Approximate values: calculated results with some random noise added.

As for Sb for Si in plane 4 (site 2, with 4 Si as neighbours) at a contact of amorphous Pt0.50Si0.50 on Si, sample 1, the segregation energy E_seg from the bulk with approximate HSE06 with spin–orbit coupling comes out at -0.95 eV.
For B-doped a-Zr₀.₅₀Si₀.₅₀/Si contact sample 3 (dopant on Si site 2, layer 1, coordination: 1 Zr + 3 Si), we find the approximate r²SCAN (Ansatz, unrelaxed, k points: 4) segregation energy E_seg from the bulk to be about -0.15 eV.
With approximate r²SCAN (VASP, relaxed, spin orbit: False), the segregation energy E_seg from the bulk for In-doped a-Mo₀.₃₃Si₀.₆₇/Si contact sample 2 (dopant on Si site 3, layer 1, coordination: 2 Mo + 3 Si) is about -1.3 eV.
Density functional theory with approximate r²SCAN (VASP, relaxed) puts the segregation energy E_seg from the bulk for sample 2 of the contact of amorphous Co₀.₅₀Si₀.₅₀ on silicon with Si replaced by Sb at plane 3, site 3 (4 Si neighbours) at about -0.74 eV.
Note on the Al-for-Si substitution in layer 1 of wide a-Ti₀.₅₀Si₀.₅₀/Si interface sample 9 (site 5, NN: 2 Ti + 3 Si): segregation energy E_seg from the bulk with approximate HSE06 with spin–orbit coupling is about -1.73 eV.
Evaluating the segregation energy E_seg from the bulk for the sulfur impurity occupying germanium site 3 in plane 5, surrounded by 1 Ge and 3 Si, at an amorphous Ti₀.₅₀(Si,Ge)0.50 contact on Si₀.₅Ge₀.₅ (sample 4) with approximate HSE06 with spin–orbit coupling gives -0.4 eV.
The segregation energy E_seg from the bulk that approximate r²SCAN (Ansatz, unrelaxed, spin orbit: False) assigns to In for Ge in plane 2 (site 3, with 1 Ge and 3 Si as neighbours) at a contact of amorphous Ti0.50(Si,Ge)0.50 on Si0.5Ge0.5, sample 7 is -0.19 eV.
In this work, the segregation energy E_seg from the bulk for Ga for Si in plane 2 (site 1, with 2 Ge and 2 Si as neighbours) at a contact of amorphous Ti0.33(Si,Ge)0.67 on Si0.5Ge0.5, sample 2 at the approximate HSE06 with spin–orbit coupling level is -0.13 eV.
In the case of As for Si in plane 2 (site 4, with 1 Ni, 2 Ge and 2 Si as neighbours) at a contact of amorphous Ni0.50(Si,Ge)0.50 on Si0.5Ge0.5, sample 4, the segregation energy E_seg from the bulk from approximate HSE06 with spin–orbit coupling is -1.4 eV.
For the segregation energy E_seg from the bulk for sample 3 of the contact of amorphous Co₀.₅₀Si₀.₅₀ on silicon with Si replaced by P at plane 4, site 1 (4 Si neighbours), the approximate HSE06 with spin–orbit coupling value is -0.86 eV.
The segregation energy E_seg from the bulk for substitutional Sn on Si site 11 (6 Ti and 2 Si neighbors) in the film of the amorphous Ti₀.₆₂Si₀.₃₈/Si contact (sample 2), according to approximate HSE06 with spin–orbit coupling, is about 0.44 eV.
For indium replacing silicon at site 1 (surrounded by 2 Ge and 2 Si) in atomic layer 5 of sample 3 of an amorphous Ni₀.₅₀(Si,Ge)0.50 contact on Si₀.₅Ge₀.₅, we find the approximate r²SCAN (VASP, relaxed, k points: 4, spin orbit: False) segregation energy E_seg from the bulk to be about -0.27 eV.
Next is sample 11 of the contact of amorphous Ti₀.₅₀Si₀.₅₀ on silicon with Si replaced by B at plane 3, site 1 (4 Si neighbours), where approximate HSE06 with spin–orbit coupling puts the segregation energy E_seg from the bulk at -0.90 eV.
The table lists the approximate r²SCAN (VASP, relaxed) segregation energy E_seg from the bulk for Ga for Si in plane 3 (site 1, with 4 Si as neighbours) at a contact of amorphous Ti0.50Si0.50 on Si, sample 9 as -1.33 eV.
If approximate HSE06 with spin–orbit coupling is used for the As_Si impurity at film site 1 in wide sample 4 of the Si/a-Ti₀.₅₀Si₀.₅₀ interface (local coordination 2 Ti + 4 Si), the resulting segregation energy E_seg from the bulk is about -1.66 eV.
The approximate r²SCAN (Ansatz, unrelaxed) value of the segregation energy E_seg from the bulk for sample 3 of the contact of amorphous Ti₀.₃₃Si₀.₆₇ on silicon with Si replaced by As at plane 3, site 1 (4 Si neighbours) is -0.19 eV.
Estimated segregation energy E_seg from the bulk for sample 8 of the contact of amorphous Ti₀.₅₀Si₀.₅₀ on silicon with Si replaced by In at plane 5, site 3 (4 Si neighbours) (approximate HSE06 (VASP, unrelaxed, k points: 4, spin orbit: False)): -0.26 eV.
